# Neural-network predictions for possibly hypothetical materials

We ran ML-r2SCAN+rVV10 on amorphous In71Ga21Ge8 oxide (remark: a learned potential made the glass) and found that its Young modulus is 107 GPa.

When amorphous Mo83B17 oxynitride with 52% N is calculated with ML-r2SCAN+rVV10 (remark: a learned potential made the glass), the Young modulus is 123 GPa.